Rough figures, taken from calculations and perturbed at random.

Method: approximate DFT-HSE06; property: E_mig for 3D diffusion; structure: Pd migration by the interstitial mechanism in CaF2 (Fm-3m, fluorite-type, charge 0); value: 0.76 eV.
Checked the approximate r2SCAN+rVV10 with HSE06 band edges conduction band step from Au2O3 to InAs for a film of cubic InAs(110) on orthorhombic Au2O3(010) and got about -1.31 eV.
Our approximate r2SCAN+rVV10 with HSE06 band edges estimate of the valence band step from TiO2 to Ca2Ge for Pnma Ca2Ge(011) on I41/amd TiO2(101) is 3.3 eV.
Note on substitutional Sb on the As site at the In0.25Ga0.75As/GaAs(001) interface (1.56×10¹⁴ cm⁻²): interfacial segregation energy relative to bulk GaAs with approximate DFT-HSE06 is -0.09 eV.
Density functional theory with approximate r2SCAN (VASP, relaxed, force limit: 0.01) puts the ΔSBH for electrons for Ga for Si in the film (site 10, with 7 Ni and 2 Si as neighbours) at a contact of amorphous Ni0.50Si0.50 on Si, sample 3 at about 0.15 eV.
Q: What is the approximate r2SCAN+rVV10 with HSE06 band edges conduction band step from Mo0.5W0.5S2 to MgAl2S4 for MgAl2S4 on Mo0.5W0.5S2? A: 0.78 eV.
For the metastable E_c − ε(1−/2−) of a Sn-on-In substitution paired with an In monovacancy (SnIn–VIn) in bixbyite In2O3, approximate DFT-HSE06 yields 1.0 eV.
The approximate DFT-HSE06 prediction for the E_c − ε(2+/1+) of La on Zr's site next to N on O's site in HfZrO4 (Pc, an ordered alloy) is about 3.47 eV.
For a Mg-on-Al substitution paired with a N-on-O substitution (MgAl–NO) in θ-Al2O3 (C2/m, no. 12), the complex binding energy (> 0 is attractive) for neutral pair from neutral constituents at the approximate DFT-HSE06 level of theory is about 1.0 eV.
Checked the approximate DFT-r2SCAN unrelaxed work of separation for a crystalline Nb3Ta/a-ZrO2 gate stack (remark: a learned potential made the glass) and got about 3.84 J m⁻².
